These calculated values have been blurred a little, so none is exact.

The approximate hybrid DFT (HSE06) value of the complex binding energy (energy cost of separating the pair) for neutral pair from neutral constituents for the Cl–vacancy complex (Cl_O–V_Al) in α-aluminum oxide (remark: Cl_O–v_Al can rearrange into a lower defect; v_Al can rearrange into a lower defect) is about 9.9 eV.
Property: impurity segregation energy (interface minus bulk Si0.5Ge0.5); system: Mg in place of Ge or Si at the interface of Si0.5Ge0.5 on Si(111) (1.95×10¹⁴ per cm²) (remark: the alloy is an ordered stand-in); approximate hybrid DFT (HSE06) value: about 0.06 eV.
For Sn_Si in the film at the a-Ti0.62Si0.38/Si interface (sample 2, site 7, neighbors: 7 Ti, 3 Si), the approximate r2SCAN (VASP, relaxed, spin orbit: False) shift in the Schottky barrier for electrons is 0.0 eV.
Result for the copper interstitial at the interface between In0.25Ga0.75N and the GaN(0001) substrate (2.85×10¹⁴ atoms/cm²), approximate hybrid DFT (HSE06) level, impurity segregation energy (interface minus bulk GaN): -0.40 eV.
Within the approximate DFT (r2SCAN) approximation, the ΔEm ([0 0 1] direction) for Cr_i migration in titania (TiO2) (P4_2/mnm, No. 136, rutile, charge state +3, unpaired electrons: 3) (remark: By the program's test, r2SCAN's top is a crossing of two electronic states, and not a smooth saddle) takes the value about 1.30 eV.
